Every entry in this file is a machine-learned estimate of what the listed functional would return, not a calculated or measured result. Some random noise has been added.

Applied to Mo at an interstitial site at the interface between Ta2C and Si(001) (remark: an idealized interface), surrogate r2SCAN gives the interfacial segregation energy as about -3.2 eV.
The surrogate HSE06 value of the interstitial binding energy (relative to the existing neutral cluster and a distant neutral interstitial, positive if bound) for the vacancy-dopant cluster S4V in germanium with one Cu atom in an interstitial position attached is about 1.1 eV.
The best-site segregation energy for a single In atom replacing Si at the boundary between SiGe(001) and a film of C49-TiSi2 (remark: an idealized interface), according to surrogate r2SCAN, is -0.78 eV.
Surrogate r2SCAN | the Rh(111)/β-NaFeO2-type LiGaO2(010) stack with F at 2.5 atoms per nm² between the layers (remark: not checked against measurements) | work of adhesion (energy per area to part the interface into relaxed surfaces, leaving the impurity where the energy is lower) | 1.1 J/m²
For the neutral-state binding energy of the 1NN complex of one Se atom in place of a host Ge atom with substitutional F on the Ge site in SiGe, ordered as zinc blende (the real alloy is random), surrogate HSE06 yields 2.1 eV.
Surrogate r2SCAN puts the relaxed adhesion energy (work per area to split the interface, minimized over which surface keeps the impurity) for Pd(001) on tugarinovite-type MoO2(-101) with 4.3e14 atoms/cm² of S between them (remark: not checked against measurements) at about 0.01 J/m².
When the V/Si(110) interface with interstitial Co (remark: an idealized interface) is treated with surrogate r2SCAN, the segregation energy (dopant energy at the best interface site minus that inside the semiconductor) is -1.9 eV.
